Calculated results with some random noise added

[approximate HSE06] monoclinic ZrO2 (P21/c), Ca_Zr-Y_Zr pair (remark: the host may rearrange around Ca_Zr–Y_Zr(0); the host may rearrange around Ca_Zr(0)): binding energy for Ca_Zr(0) + Y_Zr(0) → Ca_Zr–Y_Zr(0) = 0.62 eV
[approximate HSE06] GaAs, Si interstitial in the 0 charge state, zinc-blende: rate-limiting migration barrier (in all three dimensions) = 0.72 eV
[approximate HSE06] HfZrO4 (Pc), first-neighbour pair formed by Ti on the Hf sublattice and the La_Zr substitutional defect, an ordered alloy: binding energy (positive if they attract) (Fermi level at mid-gap) = 0.24 eV
[approximate HSE06] α-Al2O3, Ge on Al's site next to Ti on Al's site (remark: some electrons of Ge_Al–Ti_Al(-3) may be the host's own): pair binding energy at total charge -3 = -0.2 eV
[approximate HSE06] B3 AlAs, C_As-V_Al pair (remark: C_As–v_Al can rearrange into a lower defect): (-1/-2) level measured from the valence band maximum = 0.48 eV
[approximate HSE06] polar orthorhombic HfO2, substitutional Ti on the Hf site in the first coordination shell of a single Mg atom replacing Hf (remark: the host may rearrange around Mg_Hf–Ti_Hf(0)): transition level above valence band (0/-2) = 1.83 eV
[approximate HSE06] bixbyite Sc2O3, silicon on the scandium site next to zirconium on the scandium site: transition level below conduction band (0/-1) = 0.01 eV
[approximate HSE06] 2H-MoS2 (P63/mmc), one N atom in place of a host S atom as a nearest neighbour of the Nb-on-Mo substitution: binding energy (positive if they attract) (between neutral defects) = 0.15 eV
[approximate HSE06] β-Si3N4, nearest-neighbour pair of the O_N substitutional defect and substitutional C on the N site: ε(+1/0) − E_V = 1.6 eV
[approximate r2SCAN] CaF2 (Fm-3m), S in interstitial configuration carrying total charge +2, fluorite-type: diffusion barrier (in all three dimensions) = 0.96 eV
[approximate HSE06] cubic Y2O3 (Ia-3), Hf on Y's site next to Si on Y's site: pair binding energy at total charge +2 = -0.19 eV
[approximate HSE06] β-Ga2O3, S_O-Ti_Ga complex: transition level above valence band (+3/+1) = 1.04 eV
[approximate HSE06] bixbyite In2O3 (Ia-3), Ga on In's site next to interstitial H: binding energy evaluated at the host's own trapped hole's level = 0.23 eV
[approximate HSE06] 4H-SiC (P63mc), single As atom replacing Si directly beside substitutional Cl on the C site: binding energy with the Fermi level at the conduction band's bottom = 1.36 eV
[approximate HSE06] BN (F-43m), vacancy of B next to a vacancy of N: transition level above valence band (+2/+1) = 0.68 eV
[approximate HSE06] rock-salt MgO, vacancy on the O sublattice immediately neighbouring a single B atom replacing Mg (remark: B_Mg–v_O can rearrange into a lower defect): binding energy of the neutral pair = 1.11 eV
[approximate HSE06] cuprite (Cu2O), nearest-neighbor pair of an extra, interstitial H atom and substitutional Zn on the Cu sublattice: binding energy (attraction positive) for Zn_Cu(+1) + H_i(0) → Zn_Cu–H_i(+1) = 0.24 eV
[approximate HSE06] ZB InP, Be on In's site next to a vacancy of In (remark: Be_In–v_In(0) can rearrange into a lower defect; the host may rearrange around Be_In–v_In(0); Be_In–v_In can rearrange into a lower defect; v_In(0) can rearrange into a lower defect; the host may rearrange around v_In(0); v_In can rearrange into a lower defect): neutral complex dissociation energy = 2.52 eV
[approximate HSE06] rhombohedral LaAlO3 (R-3c), Sr_La substitutional defect as a nearest neighbour of one F atom in place of a host O atom: binding energy with pair and constituents neutral = 5.23 eV
[approximate HSE06] C (Fd-3m), S substituting for C with one S atom in place of a host C atom as its nearest neighbour: association energy for S_C(+1) + S_C(+1) → S_C–S_C(+2) = -0.13 eV
[approximate HSE06] zinc-blende ZnS (F-43m), interstitial H atom and the S monovacancy side by side: binding energy with the Fermi level at the valence band's top = -0.51 eV
[approximate HSE06] wurtzite GaN (P63mc), O on N's site next to S on N's site: binding energy for O_N(+1) + S_N(+1) + 2 e⁻ → O_N–S_N(0) = -0.31 eV
[approximate HSE06] wurtzite AlN, single Ge atom replacing Al in the first coordination shell of one C atom in place of a host N atom: binding energy (Fermi level at the conduction band's bottom) = 0.45 eV
[approximate HSE06] diamond cubic Si, B_Si substitution next to a C_i interstitial: neutral-state association energy = 2.18 eV
[approximate HSE06] zinc-blende BAs, C_As-Si_B pair: binding energy when E_F lies at mid-gap = 1.77 eV
[approximate HSE06] orthorhombic Si2N2O, substitutional B on the Si sublattice paired with C substituting for N (remark: B_Si–C_N(+2) has rearranged away from the named sites; the host may rearrange around B_Si–C_N(+2); B_Si–C_N can rearrange into a lower defect): defect-pair binding energy for B_Si(+1) + C_N(+1) → B_Si–C_N(+2) = 2.31 eV
[approximate r2SCAN] Pt (Fm-3m), C(i), fcc: migration energy (in all three dimensions) = 0.86 eV
[approximate r2SCAN] SiGe, Hf on interstitial sites with charge 0, ordered zinc-blende, unpaired electrons: 2 (remark: If the spin changes on the way, to 0 unpaired electrons, the barrier in HSE06 could be as low as 1.75 eV): energy barrier for diffusion (excluding formation) (in all three dimensions) = 1.36 eV
[approximate HSE06] alpha-quartz GeO2 (P3121), single F atom replacing O immediately neighbouring a single Si atom replacing Ge (remark: F_O–Si_Ge(-1) has rearranged away from the named sites): (+1/-1) level measured from the valence band maximum = 4.82 eV